- Nb2Mo3N60 (P2_1/m), temperature: 300: ML-DFT (r2SCAN) isotope-pure κph at room temperature, averaged over directions (BTE, r2SCAN) 1.02 W/mK
- MgTa2(P2O7)3 (P21/c): ML-DFT (r2SCAN) effective mass of a hole (m*h) 14.2 mₑ
- LiCoBO3 (P6_3): ML-hybrid DFT (HSE06) optical dielectric constant 2.97
- LaSc2MgRh4 (R-3m): ML-DFT (r2SCAN) unscreened plasma frequency 3.99 eV